TiPt on amorphous Al2O3
functional: ML-r2SCAN
remark: a learned potential made the glass; this method failed a lab check
effective work function: 4.06 eV

Ga₂Mg₂Se₄S [P-3m1, #164]
functional: ML-r2SCAN
mean linear thermal expansion at 300 K: 12.9 ppm/K

rubidium telluride (111) (Fm-3m) with a LaCuO₂(01-12) (R-3m) overlayer
functional: ML-r²SCAN+rVV10
remark: this method failed a lab check
work of separation: 0.40 J/m²

Ba₀.₅Sr₀.₅Zr₀.₂₅Sn₀.₇₅O₃–lanthanum scandate heterointerface on KTaO₃(001)
functional: an ML model of a dielectric-dependent hybrid + SOC
remark: this method failed a lab check
hole barrier from the first layer into the second: -0.69 eV

calcium monophosphide (10-10) (P-62m) with a zinc sulfide (111)B (F-43m) overlayer
functional: ML-r²SCAN+rVV10
remark: this method failed a lab check
work of separation: 1.53 J/m²

BiInS3 [Pnma]
functional: ML-r²SCAN+rVV10
electron effective mass: 0.47 electron masses

Ni₂Ge₂ZrO₆ [C2/m, #12]
functional: ML-r2SCAN
bulk modulus: 64 GPa

amorphous Si38Zr35Ba16Ni11 oxide
functional: ML-r²SCAN+rVV10
remark: a learned potential made the glass
formation energy: -3.22 eV/atom

YHf₂CrRe₅ intermetallic [Cmcm, #63], (0 1 0) slab
functional: ML-r2SCAN
work function: 3.46 eV

PtCoO2 on Si(111)
functional: ML-r2SCAN
interface energy: -5.04 J/m²

Ti₃SiSe₄S [I4mm, #107]
functional: ML-r2SCAN
phonon-limited resistivity at 300 K: 64 μΩ cm

magnesium diboride (0001) (P6/mmm) on a zinc sulfide (110) (F-43m) substrate, lattice match 2
functional: ML-r²SCAN+rVV10 with HSE06 band edges
remark: this method failed a lab check
electron barrier: 1.11 eV

R-3m BaGeF6(11-20) on Fdd2 Ag2O3(110)
functional: ML-r²SCAN+rVV10 with HSE06 band edges
valence offset (film less substrate): -2.83 eV

amorphous Nb₀.₆Hf₀.₂₅Zr₀.₁₅OxNy (N/(N+O) = 0.25)
functional: ML-r²SCAN with HSE06's shift
remark: a learned potential made the glass; this method failed a lab check
estimated Tauc gap: 3.29 eV

MgCuMnSiS₄(1 1 0) [I-4, #82]
functional: ML-r2SCAN
adsorption energy of OH by r2SCAN: -0.56 eV

Y5ScN6 [C2/m], C on N's site
functional: ML-r²SCAN with HSE06 band edges
remark: further charges may be stable
transition level above valence band (0/-1): 0.71 eV

Cu₅Ge₂S₇ [C2, #5]
functional: ML-r2SCAN
plasma frequency: 2.05 eV

Ti8Pd2Si [P6/mmm]
functional: ML-r2SCAN
shear modulus: 57 GPa

BaMn₂Bi intermetallic [Cmcm, #63]
functional: ML-r²SCAN+rVV10
bulk modulus: 36.6 GPa

tantalum palladium selenide (Ta₂Pd₃Se₈) [Pbam, #55]
functional: ML-r2SCAN
bulk modulus: 27.1 GPa

Co₄Si₉Pd₁₅Au₃ [Cmm2, #35]
functional: ML-r2SCAN
formation energy: -0.46 eV per atom

Y₄In₆CoCu₄ intermetallic [Cm, #8]
functional: ML-r2SCAN
formation energy: -0.40 eV per atom

In₀.₁₂₅Al₀.₅Ga₀.₃₇₅As–aluminum arsenide heterointerface on GaAs(001)
functional: ML-HSE06 + SOC
remark: this method failed a lab check
electron barrier from the first layer into the second: -0.22 eV

amorphous Ga58Ca42 oxynitride with 47% N
functional: ML-r2SCAN
remark: a learned potential made the glass
static dielectric constant: 14.0